## As6 Cu5 Ga1 O22 Rh1 [Pm]
ML-r2SCAN+U results
electron band mass: 5.9 m₀